Approximate values from a learned model.

Formula; Symmetry; Functional; Room-temperature resistivity [μΩ·cm]
In4PdBa; No. 63; ML-r2SCAN meta-GGA; 25
Zn8Cu2Ir; No. 71; ML-PBEsol + SOC; 16